Within ML-r2SCAN+rVV10, Rb₂TiBe₃Sb₂P₆ (I-4m2, tetragonal) is found to have an electron band mass of 0.64 m_e. Within ML-r²SCAN, neutral V_Ba in BaSrIn₂Se₅ (P2₁/c, monoclinic) (at the Ba-rich extreme) is found to have a defect formation energy of 7.00 eV. the IrMo/a-HfO₂ interface, with 2 O/nm² at the interface was studied in ML-r²SCAN (remark: a learned potential made the glass), where its work per unit area to separate the interface without relaxation equals 2.98 J/m². Within ML-r2SCAN+rVV10, non-crystalline As₂₃Sb₂₆Se₄₄Si₇ (remark: a learned potential made the glass) is found to have an energy of formation from the elements of -0.11 eV/atom. P-3m1 SnSe₂(0001) with a Cmcm SrSn(010) overlayer was studied in ML-r2SCAN+rVV10 (remark: this method failed a lab check), where its ideal work of separation (W_sep) equals 1.19 J/m². Within ML-r2SCAN and r2SCAN+rVV10, Sr3TePo2 (P-3m1) is found to have an electronic dielectric constant of 5.93. Within ML-r²SCAN, CsNaAg₁₀S₆ (P2/m, monoclinic) is found to have a G-modulus of 11.7 GPa. Thallium diffusion via vacancies in Tl₃TaS₄ (I-43m, cubic) (ion charge: 1, path: the easiest) was studied in ML-HSE06 on a learned potential's paths, where its Em equals 0.16 eV. a P4₂/nmc HfO₂(001)/Imma MgB₇(010) heterostructure was studied in ML-r2SCAN+rVV10 with HSE06 band edges, where its valence band lineup (HfO₂ measured from MgB₇) equals -3.97 eV. Within ML-r2SCAN+rVV10, a Pb₃Bi₂O₆(11-24) slab (P3₁12, trigonal) is found to have a surface formation energy of 0.38 J/m². Sr₂Y₂O₅ (Pnma, orthorhombic) was studied in ML-r²SCAN, where its r2SCAN high-frequency relative permittivity equals 3.52. Within ML-r²SCAN, Ni₂In₃ on a F-terminated diamond(001) substrate is found to have an interface energy of -3.24 J/m². Within ML-HSE06+SOC, AlₓGa₁₋ₓSb (x = 0.6875)/In₀.₈₇₅Al₀.₀₆₂₅Ga₀.₀₆₂₅P, (001) orientation, at the in-plane lattice constant of In₀.₁₂₅Al₀.₈₇₅Sb (remark: this method failed a lab check) is found to have a valence band lineup (Al₀.₆₈₇₅Ga₀.₃₁₂₅Sb measured from In₀.₈₇₅Al₀.₀₆₂₅Ga₀.₀₆₂₅P) of 0.40 eV. Within ML-r2SCAN+rVV10, I4/mcm Cr₅B₃(001) with a P-6m2 WN(0001) overlayer (remark: this method failed a lab check) is found to have an ideal work of separation (W_sep) of 6.96 J/m². non-crystalline B₂O₃-GeO₂-Al₂O₃ (30.5 mol% GeO₂ and 11.9 mol% Al₂O₃, balance B₂O₃) was studied in ML-r2SCAN+rVV10 (remark: a learned potential made the glass), where its Young's modulus equals 36.6 GPa. non-crystalline As₂₂Ga₁₇Se₆₁ was studied in ML-HSE (remark: a learned potential made the glass), where its predicted energy gap excluding band tails equals 2.11 eV. YRh₂ on a GaN(0001) substrate was studied in ML-r²SCAN, where its interface energy equals 0.97 J/m². Within ML-r2SCAN, quasi-harmonic to first order, RuIn (P6/mmm, hexagonal) is found to have a r2SCAN-calculated average linear thermal expansivity at T = 300 K of 9.4 ×10⁻⁶ K⁻¹. Within ML-r²SCAN, amorphous Mo54P27B19 oxynitride with 24% N (remark: a learned potential made the glass) is found to have a static relative permittivity εr of 11.2. Within ML-r²SCAN, the RuZn/a-HfO₂ interface (remark: a learned potential made the glass; this method failed a lab check) is found to have an EWF of 3.88 eV. non-crystalline HfO₂-SrO-Al₂O₃-Nb₂O₅ (36.5 mol% SrO, 13.8 mol% Al₂O₃ and 11.9 mol% Nb₂O₅, balance HfO₂) was studied in ML-r2SCAN+rVV10 (remark: a learned potential made the glass), where its energy of formation from the elements equals -3.37 eV/atom. the a-Zr₀.₉Sc₀.₁O₁.₉₅/Si interface was studied in ML-r2SCAN with hybrid band edges (remark: a learned potential made the glass; this method failed a lab check), where its conduction band offset (CBO, Zr₀.₉Sc₀.₁O₁.₉₅ minus Si) equals 1.14 eV. Pt₃Bi₂ (R-3, rhombohedral) was studied in ML-r²SCAN, where its intrinsic resistivity at 300 K equals 39.2 micro-ohm cm. Within ML-r2SCAN+rVV10, an Ag₂GaAlTe₄(101) slab (I-4, tetragonal) is found to have a surface formation energy of 0.44 J/m². PtSeS (P3m1) was studied in ML-HSE, where its electronic dielectric constant equals 17.0. Zr in Mo at 750 K was studied in ML-r²SCAN, where its grain-boundary segregation free energy ΔG_seg equals -0.60 eV. Within ML-r²SCAN, a W₂Ga(0001) slab (P-3m1, trigonal) is found to have a surface formation energy of 1.87 J/m². Within ML-r²SCAN, Cs₄TiF₁₀ (C2, monoclinic) is found to have an electronic dielectric constant of 2.33. Fr₃Rb₃Ra₃Sr₃Ge₄Bi₂ (Cm, monoclinic) was studied in ML-r2SCAN and r2SCAN+rVV10, where its electronic dielectric constant equals 9.4. a P4₂/mnm MgF₂(110)/Cmcm Ta₃N₅(110) heterostructure was studied in ML-r2SCAN+rVV10 with HSE06 band edges, where its valence band lineup (MgF₂ measured from Ta₃N₅) equals -4.95 eV. a CoIrSb₆(010) slab (Pccm, orthorhombic) was studied in ML-r²SCAN, where its surface formation energy equals 0.91 J/m². Within ML-r2SCANh, lithium yttrium tungstate (LiYW₂O₈) (P2/c, monoclinic) is found to have an E_f of -2.74 eV/atom.